Surrogate-model predictions

ML-r2SCAN+rVV10 gives HfSi2(010) [Cmcm] grown on MgGeO3(110) [C2/c] (remark: this method failed a lab check: work of separation) a separation work of 1.4 J m⁻².
ML-r2SCAN+rVV10 gives R32 Ni3S2(10-11) on Fm-3m Ag(111) a separation work of 1.4 J m⁻².
ML-r2SCAN+rVV10 gives V3Si(110) [Pm-3n] grown on LaH2(110) [Fm-3m] a separation work of 2.2 J m⁻².
ML-r2SCAN+rVV10 gives Al(001) on NiSi(210) (MnP structure) (remark: this method has passed no lab check, and failed one on pairs that react) an ideal work of separation (W_sep) of 2.6 J m⁻².
ML-r2SCAN+rVV10 predicts that NaLuS2(10-14) [R-3m] grown on AgCuS(010) [Cmcm] has a separation work of 0.5 J m⁻².
ML-r2SCAN+rVV10 predicts that YSi2(001) [I4_1/amd] grown on FePt(101) [P4/mmm] has a separation work of 3.1 J m⁻².
ML-r2SCAN+rVV10 gives TbMg(100) [Pm-3m] grown on Nb3Pt(100) [Pm-3n] a separation work of 3.4 J m⁻².
ML-r2SCAN+rVV10 gives Ca(111) [Fm-3m] grown on NbTe4(100) [P4/mcc] a separation work of 2 J m⁻².
ML-r2SCAN+rVV10 gives WSi2(101) [I4/mmm] grown on LaAlO3(110) [Pm-3m] (remark: this method failed a lab check: work of separation) a separation work of 1.6 J m⁻².
ML-r2SCAN+rVV10 predicts that BeO(0001)A [P6_3mc] grown on K2Se(111) [Fm-3m] has a separation work of 0.9 J m⁻².
ML-r2SCAN+rVV10 predicts that TaB2(0001) [P6/mmm] grown on RbLaSe2(0001) [R-3m] (remark: this method failed a lab check: work of separation) has a separation work of 0.5 J m⁻².
ML-r2SCAN+rVV10 gives SrTl(100) [Pm-3m] grown on IrO2(100) [P4_2/mnm] a separation work of 3.5 J m⁻².
ML-r2SCAN+rVV10 gives Pt3Sn(111) in contact with Mo-terminated Mo3Si(001) (remark: this method has passed no lab check, and failed one on pairs that react) an ideal work of separation (W_sep) of 3.6 J m⁻².
ML-r2SCAN+rVV10 predicts that La(111) in contact with GaPO4(01−12) (remark: this method failed a lab check: a work of adhesion's change between two substrates) has an ideal work of separation (W_sep) of 2.5 J m⁻².
ML-r2SCAN+rVV10 gives V3B4(112) [Immm] grown on ScTe(10-10) [P6_3/mmc] a separation work of 1.4 J m⁻².
ML-r2SCAN+rVV10 predicts that Fd-3m ScNi2(111) on P4/mmm TiAl(110) has a separation work of 4 J m⁻².